BaW$_{2}$O$_{6}$ (C2/m) | ML-r2SCAN+U and HSE06 | low-frequency dielectric constant 14
Pb$_{3}$Mg$_{3}$(TeO$_{6}$)(PO$_{4}$)$_{2}$ (P321) | ML-r2SCAN | low-frequency dielectric constant 18